Machine-learning estimates, not calculations

surrogate r²SCAN+rVV10 predicts that a bcc potassium(111)/tetragonal Cr5B3(112) stack has an interfacial work of separation of 1.5 J/m2.

surrogate r²SCAN+rVV10 gives a hexagonal niobium nitride (10-11)/tetragonal tin(101) stack an interfacial work of separation of 2.6 J/m2.

surrogate r²SCAN+rVV10 predicts that a hexagonal hafnium diboride (0001)/trigonal Ge2As2Te5(0001) stack (remark: this method failed a lab check: work of separation) has an interfacial work of separation of 2.3 J/m2.

surrogate r²SCAN+rVV10 gives a cubic hafnium carbide (100)/cubic germanium telluride (110) stack (remark: this method failed a lab check: work of separation) an interfacial work of separation of 1 J/m2.

surrogate r²SCAN+rVV10 predicts that a tetragonal dimolybdenum boride (211)/B2 ErMg(100) stack has an interfacial work of separation of 3.4 J/m2.

surrogate r²SCAN+rVV10 predicts that Fm-3m ErSb(100) on Fd-3m LiZn(100) has an interfacial work of separation of 1.6 J/m2.

surrogate r²SCAN+rVV10 gives a rhombohedral nickel subsulfide (10-11)/orthorhombic barium zinc fluoride (010) stack (remark: this method failed a lab check: work of separation) an interfacial work of separation of 0.4 J/m2.

surrogate r²SCAN+rVV10 predicts that a fcc copper(110)/cubic SrMg(100) stack has an interfacial work of separation of 2.4 J/m2.